ML-r²SCAN predicts that SrMn2Cu2Sb4 in I-4m2 has a lowest free-carrier plasma energy of 2.4 eV.